{"formula": "WZrNiGa metallic glass (atomic ratio W:Zr:Ni:Ga = 46:27:16:11)", "xc": "ML-r2SCAN", "remark": "a learned potential made the glass", "formation energy [eV/atom]": 0.10}
{"formula": "a-AsPSeS (atomic ratio As:P:Se:S = 16:52:4:28)", "xc": "ML-r²SCAN+rVV10", "remark": "a learned potential made the glass", "formation energy [eV/atom]": -0.01}